# Predictions of a model fitted to DFT (not calculations)

According to ML-r2SCAN meta-GGA, amorphous 45Ta2O5–38.5Al2O3–16.5SiO2 (mol%) (remark: a learned potential made the glass) has a formation energy per atom of -3.0 eV/atom.

According to ML-r2SCAN meta-GGA, amorphous 96Al2O3–4Ta2O5 (mol%) (remark: a learned potential made the glass) has a formation energy per atom of -3.1 eV/atom.